crystal  space group  case  theory  remark  result
Ta₆Nb₂CrMo₃O₃₂  P-1  -  ML-r2SCAN  -  bulk modulus 63 GPa
Rh(111)/LaScO₃(010)  -  -  ML-r2SCAN+rVV10  this method failed a lab check  work of separation 1.5 J/m²
Ca₃Pt₃ZnAs₄  Pmmm  -  ML-r2SCAN  -  plasma frequency 3.3 eV
β-Ga₂O₃(001) contacted by TiRu  -  -  ML-r2SCAN  -  interface energy -0.6 J/m²
ScPtZn₂  P4/mmm  -  ML-r2SCAN  -  estimated band gap 0.0 eV
La₂O₂S(0001) covered by CaAgP(10-10)  -  -  ML-r2SCAN+rVV10 with HSE06 band edges  -  valence offset (film less substrate) 2.9 eV
amorphous Si72H20N8 at 2.151 g/cm³  -  -  ML-r2SCAN+rVV10  a learned potential made the glass  formation energy 0.1 eV/atom
non-crystalline tin-germanium-tellurium (15 at.% Sn, 42 at.% Ge and 43 at.% Te)  -  -  ML-r2SCAN+rVV10  a learned potential made the glass  formation energy 0.0 eV/atom
zinc pyrophosphate (Zn₂P₂O₇)  C2  Oᵢ center  ML-HSE06  further charges may be stable  transition level above valence band (0/-1) 2.6 eV
CaLa₇Ga₂SnPt  P3₁21  -  ML-r2SCAN  -  bulk modulus 43 GPa
ZrCu2Si2  I4/mmm  -  ML-r2SCAN  without LO-TO splitting  top optical phonon 475 cm⁻¹
HgSiO₃  I4/m  temperature: 300  ML-r2SCAN  -  mean lattice thermal conductivity with one isotope of each element at 300 K by the Boltzmann equation in r2SCAN 2.3 W/(m K)
Rh(001)/TiN(001)  -  -  ML-r2SCAN+rVV10  this method failed a lab check  work of separation 3.3 J/m²
crystalline Zr₃MoC₄ gate electrode on a-SiO₂  -  -  ML-r2SCAN  a learned potential made the glass; this method failed a lab check  effective work function 3.9 eV
Zr₆AgPdAu  R-3m  -  ML-r2SCAN  -  bulk modulus 120 GPa
CoSi₂(111) on an InGaP₂(112) [zincblende (110)] substrate  -  -  ML-r2SCAN+rVV10 with HSE06 band edges  this method failed a lab check  electron barrier 0.7 eV